None of the values below was calculated or measured; each is a machine-learned estimate of what the named method would yield. Some random noise has been added.

For reference, the ML-estimated HSE06 neutral-pair binding energy for a complex of a single Cr interstitial and the P_S substitutional defect at nearest-neighbour separation in WS2 (P63/mmc) is 1.58 eV.
The ML-estimated HSE06 number for the complex binding energy (sum of the two neutral formation energies minus that of the neutral pair) of one Al atom in place of a host Ga atom adjacent to substitutional Y on the Ga site in GaN (P63mc) is 0.8 eV.
The ML-estimated HSE06 data give the neutral-pair binding energy (positive when the pair is more stable than its separate neutral parts) for an extra Sc atom between lattice sites directly beside one H atom in place of a host P atom in zinc-blende GaP as about 2.6 eV.
Using ML-estimated HSE06, we find that the binding energy (neutral pair relative to its separate neutral parts, positive if bound) for Si occupying one La site directly beside one O atom in an interstitial position in hexagonal La2O3 is 3.38 eV.
